Machine-learning estimates, not calculations

P42/mnm ZnSb2O6(100) covered by I41md NbAs(001)
functional: surrogate r2SCAN+rVV10
remark: this method failed a lab check: work of separation
work of separation: 4.3 J/m²

P63/mmc Co(0001) covered by Fm-3m DyH2(111)
functional: surrogate r2SCAN+rVV10
work of separation: 2.4 J/m²

R-3m RbLaS2(0001) covered by Pnma MgB4(100)
functional: surrogate r2SCAN+rVV10
work of separation: 0.4 J/m²

I4/mmm Li2CN2(101) covered by P63/mmc Ru(10-10)
functional: surrogate r2SCAN+rVV10
remark: this method failed a lab check: work of separation
work of separation: 0.9 J/m²

Pm-3m BaSnO3(110) covered by I-42d AgGaS2(101)
functional: surrogate r2SCAN+rVV10
work of separation: 1.1 J/m²

Pm-3m CuAu3(110) on Immm Ti3B4(001)
functional: surrogate r2SCAN+rVV10
work of separation: 3.8 J/m²

Pnma PtGe(001) on I4/mmm Gd2BiO2(001)
functional: surrogate r2SCAN+rVV10
work of separation: 2.4 J/m²

Pmmn TaNi3(001) covered by Cmcm NiB(111)
functional: surrogate r2SCAN+rVV10
work of separation: 4.1 J/m²

P4/mmm SrNb4O6(001) covered by Fm-3m TaC(100)
functional: surrogate r2SCAN+rVV10
work of separation: 1.3 J/m²

Al(001) on TiB(210) (FeB structure)
functional: surrogate r2SCAN+rVV10
remark: this method has passed no lab check, and failed one on pairs that react
work of separation: 3.3 J/m²

Fm-3m HoTe(100) covered by P4132 Mo3Al2C(100)
functional: surrogate r2SCAN+rVV10
work of separation: 2 J/m²

Immm Li2PdO2(011) covered by P63/mmc Ru(10-10)
functional: surrogate r2SCAN+rVV10
remark: this method failed a lab check: work of separation
work of separation: 1.5 J/m²

P63/mmc Ta2GaC(0001) on P6/mmm VB2(10-11)
functional: surrogate r2SCAN+rVV10
work of separation: 5.1 J/m²

Fd-3m SrPd2(100) on Fm-3m Co2MnGe(110)
functional: surrogate r2SCAN+rVV10
work of separation: 2.7 J/m²

P63/mmc Hf(0001) covered by Pm-3m AuZn(111)
functional: surrogate r2SCAN+rVV10
work of separation: 3.7 J/m²

P63/mmc Er(0001) on P-3m1 Hf2N2S(0001)
functional: surrogate r2SCAN+rVV10
remark: this method failed a lab check: work of separation
work of separation: 3.4 J/m²